{"compound": "amorphous SnO2-SiO2-ZnO (28 mol% SiO2 and 18 mol% ZnO, balance SnO2)", "method": "ML-r²SCAN+rVV10", "remark": "a learned potential made the glass", "Young modulus [GPa]": 99}
{"compound": "cesium silver uranium oxide Cs2Ag2UO4", "space_group": "C2/m, No. 12", "method": "ML-r²SCAN+rVV10", "hole effective mass mh* [m_e]": 2.86}
{"compound": "lanthanum bismuth oxide La2BiO2", "space_group": "Cmce, No. 64", "method": "ML-r²SCAN0", "static dielectric constant κ": 21.4}
{"compound": "Fe(110)/LaAlO3(11−20)", "method": "ML-r²SCAN+rVV10", "remark": "this method failed a lab check", "interfacial cleavage energy [J/m^2]": 1.74}
{"compound": "tetragonal BaSrTi2O6(110) [perovskite (100)]/cubic SnF3(100) stack", "method": "ML-r²SCAN+rVV10 with HSE06 band edges", "valence-band offset (film minus the substrate) [eV]": -0.36}
{"compound": "Cs14Sn14MoCl2O23", "space_group": "Pmn21, No. 31", "method": "ML-r²SCAN+rVV10", "isotopically pure average lattice thermal conductivity at 300 K (r2SCAN, BTE) [W m-1 K-1]": 0.63}
{"compound": "Be3AlAsSe3", "space_group": "R3m, No. 160", "method": "ML-DFT-HSE06", "formation energy from the elements [eV atom⁻¹]": -0.84}
{"compound": "RhAs on β-Ga2O3(001)", "method": "ML-r²SCAN with HSE06 band edges", "remark": "this method failed a lab check", "ΦBn [eV]": 1.14}
{"compound": "Bi2Se2S", "space_group": "R-3m, No. 166", "system": "Bi diffusion via vacancies, ion charge: 3, path: the easiest", "method": "ML-r²SCAN+rVV10 on a learned potential's paths", "activation energy for migration [eV]": 1.30}
{"compound": "Ru(0001)/PdSe2 monolayer junction", "method": "ML-r²SCAN+rVV10 with HSE06 band edges", "remark": "this method failed a lab check", "ΦBn [eV]": 1.07}
{"compound": "LiGaAs2O7", "space_group": "C2, No. 5", "method": "ML-r²SCANh", "static dielectric constant κ": 10.4}
{"compound": "ErBi on diamond(110)", "method": "ML-DFT-r2SCAN", "interface energy [J/m^2]": 4.16}